## O₃Pr₂ in Pnma, (101) facet
ML-r2SCAN+rVV10 results
remark: 4f levels left out
VBM depth below vacuum: 5.08 eV

## interface of GaAs with GaAsSb (Sb content 18.75%), (001) orientation, at the in-plane lattice constant of GaAs
ML-HSE06 + spin-orbit coupling results
remark: this method failed a lab check
conduction band step from GaAs to GaAs₀.₈₁₂₅Sb₀.₁₈₇₅: -0.01 eV

## largely disordered PbW/ZrO₂
ML-r2SCAN meta-GGA results
remark: a learned potential made the glass; this method failed a lab check
metal gate effective work function: 4.08 eV

## interface of Ba₀.₅Pb₀.₅Hf₀.₇₅Ge₀.₂₅O₃ with KTa₀.₇₅Nb₀.₂₅O₃, (001) orientation, at the in-plane lattice constant of PrScO₃
an ML model of a dielectric-dependent hybrid + spin-orbit coupling results
remark: this method failed a lab check
valence band step from KTa₀.₇₅Nb₀.₂₅O₃ to Ba₀.₅Pb₀.₅Hf₀.₇₅Ge₀.₂₅O₃: 0.53 eV

## FMgSbSr in P4/nmm, O-for-F substitution (O(F))
ML-HSE06 hybrid DFT results
remark: further charges may be stable
E(0/1-) - E_VBM: 0.01 eV

## RhTaTiV in P4mm, (001) facet
an ML model of the study of adsorption in HSE06 (starting from r2SCAN's structures) results
HSE06-calculated hydrogen adsorption energy ΔE_H: -0.96 eV

## 1L GaS in contact with Hf(0001)
ML-r2SCAN+rVV10 results
unrelaxed work of adhesion: 5.47 J/m²

## CuHf₁₅RhSi₁₈V in Amm2
ML-r2SCAN meta-GGA results
estimated bandgap: 0.00 eV

## amorphous B54N46 at 2.065 g/cm³
ML-r2SCAN+rVV10 results
remark: a learned potential made the glass
per-atom formation energy: -0.81 eV/atom

## W(110)/ZrSi₂(001) interface
ML-r2SCAN+rVV10 results
remark: this method failed a lab check
ideal work of separation: 4.25 J/m²

## WP₂(111) on Ge(111)
ML-r2SCAN+rVV10 with HSE06 band edges results
remark: this method failed a lab check
E_c − E_F at the interface: 0.64 eV

## amorphous As59In14Se27
ML-r2SCAN meta-GGA results
remark: a learned potential made the glass
static relative permittivity: 18.0